Estimates for ideal, clean interfaces

Formula & Theory & Remark & Work of separation [J/m²] \\
\hline
FeSn(0001) (P6/mmm) on top of TaIr3(100) (Pm-3m) & surrogate r²SCAN+rVV10 & - & 4.85 \\
PdGa(100) (P213) on top of Hf(10-11) (P63/mmc) & surrogate r²SCAN+rVV10 & - & 3.34 \\
Hf3AlN(010) (Cmcm) on top of Rb2P3(001) (Fmmm) & surrogate r²SCAN+rVV10 & this method failed a lab check: work of separation & 0.62 \\
TlBr(110) (Pm-3m) on top of SrHfO3(001) (Pnma) & surrogate r²SCAN+rVV10 & - & 0.98 \\
YSi2(001) (I41/amd) on top of La2TiO5(100) (Pnma) & surrogate r²SCAN+rVV10 & this method failed a lab check: work of separation & 1.51 \\
P4mm PbTiO3(210) on Fm-3m LiI(100) & surrogate r²SCAN+rVV10 & - & 0.92 \\
NaHoS2(0001) (R-3m) on top of HfO2(010) (Pbca) & surrogate r²SCAN+rVV10 & - & 0.56 \\
P-4m2 CdZnTe2(001) [zincblende (100)] on P4/nmm Bi2OS2(001) & surrogate r²SCAN+rVV10 & - & 0.35 \\
Fm-3m Ir(111) on Pnma PtGe(001) & surrogate r²SCAN+rVV10 & - & 3.14 \\
PdGa(111) (P213) on top of PrB6(111) (Pm-3m) & surrogate r²SCAN+rVV10 & - & 2.06 \\
Pb(111)–La-terminated La2SiO5(010) (X1 oxyorthosilicate type) interface & surrogate r²SCAN+rVV10 & this method failed a lab check: a work of adhesion's change between two substrates & 0.59 \\
MoTe2(001) (P21/m) on top of Ti(10-10) (P63/mmc) & surrogate r²SCAN+rVV10 & - & 2 \\
Sr3SiO(100) (Pnma) on top of Nd2O3(01-11) (P-3m1) & surrogate r²SCAN+rVV10 & - & 0.81 \\
Pm-3n V3Ge(110) on F-43m ZnS(110) & surrogate r²SCAN+rVV10 & this method failed a lab check: work of separation & 2.61 \\
LiPb(01-12) (R-3m) on top of YPt2(110) (Fd-3m) & surrogate r²SCAN+rVV10 & - & 2.02 \\
Nb3Ge(111) (Pm-3n) on top of Pt2Te3(0001) (R-3m) & surrogate r²SCAN+rVV10 & - & 2.26 \\
TiGa3(101) (I4/mmm) on top of HoTl(111) (Pm-3m) & surrogate r²SCAN+rVV10 & - & 2.58 \\
FeAl6(111) (Cmcm) on top of ZrRu(110) (Pm-3m) & surrogate r²SCAN+rVV10 & - & 3.68 \\
SmSI(0001) (R-3m) on top of Sm2O2S(0001) (P-3m1) & surrogate r²SCAN+rVV10 & - & 0.34 \\
P-421c Pd4Se(100) on Cmcm NaAlF4(010) & surrogate r²SCAN+rVV10 & this method failed a lab check: work of separation & 0.49 \\
WSi2(001) (I4/mmm) on top of RbN3(001) (I4/mcm) & surrogate r²SCAN+rVV10 & this method failed a lab check: work of separation & 1.01 \\
Sr2Nb5O9(001) (P4/mmm) on top of TiB(001) (Pnma) & surrogate r²SCAN+rVV10 & - & 3.5 \\
BiInO3(110) (Pna21) on top of MgO(100) (Fm-3m) & surrogate r²SCAN+rVV10 & - & 0.57 \\
NbGa3(101) (I4/mmm) on top of BeF2(10-10) (P3121) & surrogate r²SCAN+rVV10 & this method failed a lab check: work of separation & 0.6 \\